Compound; Symmetry; System; Functional; Remark; Result
Bi; R-3m; dilute limit of Te doping; ML-r²SCAN+rVV10; -; solution energy relative to the elemental solute -0.1 eV
C3 Ho2 La4 N6 O6; P-1; -; ML-HSE06 hybrid DFT; 4f levels left out; predicted band gap 4.6 eV
Cu2ZrSi (copper zirconium silicide); Cmcm; -; ML-r2SCAN meta-GGA; -; Drude plasma frequency 3.4 eV
R-3m Ba3As2O8(01-12) on Pnma MoO3(100); -; -; ML-r²SCAN+rVV10 with HSE06 band edges; -; valence band offset E_v(Ba3As2O8) − E_v(MoO3) 1.9 eV
Ti2Ru3Mn intermetallic; R-3m; -; ML-r2SCAN meta-GGA; -; formation energy from the elements -0.3 eV/atom
Ga4TiO8 (gallium titanium oxide); C2/m; Cl interstitial defect; an ML model of the study of a defect (r²SCAN, against HSE06's band edges, with one trapped carrier's self-interaction removed); further charges may be stable; defect formation enthalpy at mid-gap E_F under the growth conditions most favourable to the defect 3.2 eV
Ca1 Mg3 O3 S1; Cmmm; -; ML-r²SCAN+rVV10; without LO-TO splitting; maximum zone-center phonon frequency (no LO-TO splitting) 619 cm-1
amorphous Ti64La12Al13Nb11 oxide; -; -; ML-r²SCAN+rVV10; a learned potential made the glass; Young's modulus of elasticity 115 GPa
SrCaRh2Zn2 intermetallic; P4mm; -; ML-r2SCAN meta-GGA; -; formation energy from the elements -0.4 eV/atom
Ru(0001)/GaN(10−10) interface; -; -; ML-r²SCAN+rVV10 with HSE06 band edges; -; φ_Bn 1.5 eV
Mg9Ta2V2Zn2Sn9; P63mc; -; ML-r2SCAN meta-GGA; -; predicted band gap 0.0 eV
Au(111)/NaCl(001) interface; -; -; ML-r²SCAN+rVV10 with HSE06 band edges; -; φ_Bn 3.7 eV